Estimates for ideal, clean interfaces

ML-estimated r2SCAN+rVV10 gives cubic ZrMo₂(100) on cubic ScNiSb(100) (remark: this method failed a lab check: work of separation) a W_sep of 2.9 J/m2. ML-estimated r2SCAN+rVV10 gives cubic Sc₃InN(110) on tetragonal MnIr(112) a W_sep of 3.13 J/m2. ML-estimated r2SCAN+rVV10 gives A15 Nb₃Au(110) on monoclinic HfZrO₄(001) [ferroelectric hafnia (100)] (remark: this method failed a lab check: work of separation) a W_sep of 2.75 J/m2. ML-estimated r2SCAN+rVV10 gives cubic Nb₃Pt(111) on hexagonal CuS(0001) a W_sep of 4.29 J/m2.